ScAs–O-terminated diamond(001) interface
functional: ML-r²SCAN
interfacial energy: -3.93 J/m^2

Ti<sub>3</sub>Pd<sub>5</sub>–Ga<sub>2</sub>AsP(001) interface
functional: ML-r²SCAN
interfacial energy: 0.32 J/m^2